Estimates, from a fitted model

For each compound: ML-estimated bandgap [electronvolts]; ML-estimated volume per atom [Å³/atom]; ML-estimated bulk modulus [GPa]; ML-estimated α_L [10⁻⁶/K]; ML-estimated fusion temperature [K]
NiSnN2, 1.10 11.12 157 8.7 1528
CsSnCl0.95O0.05Br2, 1.98 37.1 16.2 28.0 653
GaBaO2, 3.85 17.04 84 11.6 1689
CdBrCl, 5.03 26.8 21.9 25.5 816
In0.57Ga0.43As, 0.72 25.5 64 5.9 1200
Lu0.3Dy0.7VO4, 3.63 13.30 135 4.6 2001
Na6CoSe4, 1.93 24.7 28.9 25.0 1105
WS1.74Se0.26, 1.98 18.16 59 7.3 1624